Estimates, from a fitted model

For each compound: ML-estimated C_11 [GPa]; ML-estimated Debye temperature θ_D [K]; ML-estimated elastic modulus [GPa]; ML-estimated enthalpy of formation from the elements [eV/atom]
cesium gallium nickel chloride Cs2Ga2NiCl10 | 27 162 18.2 -1.6
Zr0.97Tm0.03C0.94 | 460 691 386 -1.1
sodium lanthanum bromide Na3LaBr6 (P-31c, trigonal) | 30 164 20.6 -2.0
HfMn2O4 | 230 427 150 -2.8
Mn3Al2C3O12 | 260 611 158 -2.2
gallium chromium fluoride Ga0.4Cr0.6F3 | 100 461 99 -3.0
strontium cadmium platinum fluoride Sr2Cd3PtF14 | 90 270 59 -2.7
molybdenum monocarbide (MoC) | 618 756 546 -0.19